ML estimates for known or invented materials (not simulated directly)

- Cs$_2$ScCuP$_2$ (No. 115): ML-r2SCAN+rVV10 mean lattice thermal conductivity with one isotope of each element at 300 K by the Boltzmann equation in r2SCAN 1.90 W/(m K)
- AgZnPSe$_4$ (No. 14), at 300 K: ML-r²SCAN isotopically pure lattice thermal conductivity 0.71 W/(m K)
- Ca$_3$NiS$_3$O (No. 62): ML-r2SCAN+rVV10 mean lattice thermal conductivity with one isotope of each element at 300 K by the Boltzmann equation in r2SCAN 3.08 W/(m K)
- NaNd$_2$HO$_3$ (No. 71), at 300 K: ML-r²SCAN isotopically pure lattice thermal conductivity 5.2 W/(m K)